Estimates, from a fitted model

Columns: ML-estimated band gap [electron volts]; ML-estimated thermal conductivity [W/(m K)]
K$_2$CsAs, 0.90 0.63
IClP4O13, 4.35 1.9
EuSiCdS$_4$, 2.64 1.4
Cd$_6$Tl$_2$Ge$_4$S$_{15}$, 2.56 0.8
HgAg2GeS4, 1.82 0.51
Cu$_2$MgO$_4$, 1.38 6.9
W$_3$Ga$_2$Rb$_9$Cl$_3$O$_{15}$, 4.64 1.0
In$_{0.79}$Ga$_{0.21}$P (P6$_3$mc), 1.65 12
Tb$_2$Sr$_3$As$_4$Se$_{16}$, 1.49 0.71
Mn2.5Co0.5O4, 1.88 3.8
H$_{20}$Si$_{0.09}$C$_{2.91}$N$_4$O$_{10}$ (Fmm2), 6.19 1.5
Cd3Sb1.53P0.47, 0.22 0.9
TiLi$_2$Br$_6$, 2.02 0.9
KCr$_3$Bi$_4$O$_{12}$, 1.75 1.3
Sm2O2Se0.25S0.75, 3.73 4.1
HgCsPSe$_3$, 2.14 0.44
NaYbAs$_2$S$_6$, 1.66 1.1
AuSnNaS$_3$, 2.23 0.8
Cd$_3$La$_2$S$_2$Cl$_8$, 4.12 0.76
Tl$_2$Hg$_{2.9}$Zn$_{0.1}$Te$_4$, 0.86 0.33
K$_2$SiSe$_3$, 2.75 0.9
Te$_{0.94}$S$_{0.06}$, 0.44 1.3
Cu0.6C0.4Rh2O4, 1.40 4.4
TlNbS3, 0.87 0.9